{"compound": "orthorhombic CaZnO₂", "space_group": "Pnma", "method": "ML-HSE06 hybrid DFT", "high-frequency dielectric constant ε_∞": 3.74}
{"compound": "hexagonal Ni₆Tl₂B", "space_group": "P6̄2m", "method": "ML-DFT (PBEsol)", "electrical resistivity at 300 K [uOhm cm]": 21.4}
{"compound": "SrBi2Sb2O7", "space_group": "R32", "method": "ML-HSE06 hybrid DFT", "remark": "without LO-TO splitting", "top zone-centre optical mode [cm-1]": 781}
{"compound": "AlₓGa₁₋ₓAs (x = 0.375)/In₀.₅₆₂₅Ga₀.₄₃₇₅As₀.₈₁₂₅P₀.₁₈₇₅, (001) orientation, at the in-plane lattice constant of GaAs₀.₂₅P₀.₇₅", "method": "ML-HSE06 with spin–orbit coupling", "remark": "this method failed a lab check", "ΔE_v (Al₀.₃₇₅Ga₀.₆₂₅As relative to In₀.₅₆₂₅Ga₀.₄₃₇₅As₀.₈₁₂₅P₀.₁₈₇₅) [eV]": -0.31}
{"compound": "Au(111)/FeSi-structured CoSi(001)", "method": "ML-r2SCAN+rVV10", "remark": "this method failed a lab check", "work of separation [J/m2]": 2.49}
{"compound": "melt-quenched amorphous Ge₁₆Sb₄Se₅₀Te₃₀", "method": "ML-r2SCAN+rVV10", "remark": "a learned potential made the glass", "modulus of elasticity in tension [GPa]": 16.1}
{"compound": "tetragonal BSbOSe₂", "space_group": "P4/nmm", "method": "ML-r2SCAN+rVV10", "predicted bandgap [eV]": 0.00}
{"compound": "rhombohedral Al₂O₃ (011̄2) surface", "space_group": "R3̄c", "method": "ML-BEEF-vdW, on RPBE's structures", "ΔE_CO* (BEEF-vdW) [eV]": -0.45}